Surrogate-model predictions

Within estimated HSE06, Ca replacing a Sn atom next to a Fe atom at an interstitial site in rutile SnO2 is found to have a binding energy of the pair in charge state +2 of 2.42 eV.
Within surrogate HSE06, the 1NN complex of one O atom in an interstitial position with substitutional Na on the Ga site in zinc-blende GaAs is found to have a binding energy (positive if they attract) (Na_Ga(-2) + O_i(0) → Na_Ga–O_i(-2)) of 0.31 eV.
Within ML-estimated HSE06, Li occupying one Ga site and substitutional Se on the N site side by side in α-GaN is found to have a fixed-charge binding energy for Li_Ga(-1) + Se_N(+1) → Li_Ga–Se_N(0) of 1.43 eV.
Within surrogate HSE06, S on O's site next to interstitial vanadium (V, which isn't a vacancy) in β-Ga2O3 in C2/m is found to have a pair binding energy for n-type limit, E<sub>F</sub> = E<sub>c</sub> (energy released on pairing) of 0.15 eV.
Within ML-estimated HSE06, As at a Ga site next to a Zn_Ga substitution in InGaZnO4 in P2/m (an ordered alloy) is found to have a binding energy (attraction positive) for As_Ga(+2) + Zn_Ga(-1) → As_Ga–Zn_Ga(+1) of 0.88 eV.
The first-neighbour pair formed by the P_Si substitutional defect and one Cr atom in an interstitial position in alpha-quartz SiO2 in P3221 was studied in estimated HSE06, where its defect-pair binding energy for P_Si(-1) + Cr_i(0) → P_Si–Cr_i(-1) equals 1.46 eV.
The nearest-neighbour pair of the O vacancy and Fe substituting for Al in α-Al2O3 was studied in ML-estimated HSE06, where its complex binding energy for total charge +3 equals -0.53 eV.
The Si_Ge-Cl_i complex in germanium was studied in surrogate HSE06, where its binding energy for all-neutral constituents equals 0.22 eV.
Be on Si's site next to interstitial Na in 4H-SiC was studied in ML-HSE06, where its binding energy (positive if they attract) (between neutral defects) equals 3.91 eV.
A nearest-neighbor pair of Sb on the Ge site and substitutional I on the O sublattice in rutile GeO2 in P42/mnm was studied in ML-predicted HSE06, where its binding energy (positive if they attract) (I_O(+1) + Sb_Ge(+1) → I_O–Sb_Ge(+2)) equals -0.63 eV.
Within ML-predicted HSE06, Sc on Hf's site next to Si on Hf's site in monoclinic HfO2 in P21/c is found to have a binding energy at E_F = the conduction band's bottom of -0.19 eV.
Within ML-estimated HSE06, Ta replacing a Zn atom paired with the O vacancy in wurtzite ZnO is found to have a complex binding energy with E_F at mid-gap of -0.79 eV.